Calculated results with some random noise added

Calculations on a N monovacancy in hexagonal boron nitride with approximate HSE06 yield a (0/+) thermodynamic transition level below the conduction band edge of 2.46 eV.